Estimated by a model fitted to DFT

Formula  Symmetry  System  Method  Result
corundum (Al2O3)  -  Fe(Al)–Ti(Al) complex  estimated DFT-HSE06  complex binding energy for Fe(Al) (q = -1) + Ti(Al) (q = 0) -> (Fe(Al)–Ti(Al)) (q = -1) (> 0 is attractive) 0.32 eV
monoclinic HfO2  P21/c  Nb(Hf)–Zr(Hf) complex  ML-estimated DFT-HSE06  complex binding energy for neutral pair from neutral constituents (> 0 is attractive) 0 eV
rutile GeO2  P42/mnm  C(O)–H(i) complex  ML-DFT-HSE06  complex binding energy for neutral pair from neutral constituents (> 0 is attractive) 2.81 eV
diamond-cubic Ge  Fd-3m  Zn on Ge's site next to interstitial O  surrogate DFT-HSE06  complex binding energy for Zn(Ge) (q = -2) + O(i) (q = 0) -> (Zn(Ge)–O(i)) (q = -2) (> 0 is attractive) 0.03 eV
β-Ga2O3  C2/m  Mo on Ga's site next to Zn on Ga's site  ML-estimated DFT-HSE06  complex binding energy for Fermi level at the host's own trapped hole's level (> 0 is attractive) 0.15 eV
fluorite CaF2  -  Li(Ca)–Si(Ca) complex  ML-predicted DFT-HSE06  complex binding energy for n-type limit, EF = Ec (> 0 is attractive) -0.27 eV
4H-SiC  P63mc  Be(Si)–Mn(Si) complex  ML-estimated DFT-HSE06  complex binding energy for Be(Si) (q = -2) + Mn(Si) (q = 0) -> (Be(Si)–Mn(Si)) (q = -2) (> 0 is attractive) 0.26 eV
zinc blende Si0.5Ge0.5  -  Co(Si)–V(Si) complex, long-range-ordered alloy  ML-predicted DFT-HSE06  complex binding energy for Co(Si) (q = -1) + V(Si) (q = -1) -> (Co(Si)–V(Si)) (q = -2) (> 0 is attractive) 0.17 eV
A-type La2O3  -  Sb(La)–H(i) complex  estimated DFT-HSE06  complex binding energy for Sb(La) (q = -2) + H(i) (q = -1) -> (Sb(La)–H(i)) (q = -3) (> 0 is attractive) 0.3 eV
wurtzite AlN  P63mc  Fe on Al's site next to O on N's site  ML-DFT-HSE06  complex binding energy for n-type limit, EF = Ec (> 0 is attractive) 0.65 eV
α-quartz SiO2  -  Ca(Si)–N(i) complex  estimated DFT-HSE06  complex binding energy for neutral pair from neutral constituents (> 0 is attractive) 3.76 eV
wurtzite GaN  -  Na(Ga)–O(N) complex  estimated DFT-HSE06  complex binding energy for n-type limit, EF = Ec (> 0 is attractive) 1.84 eV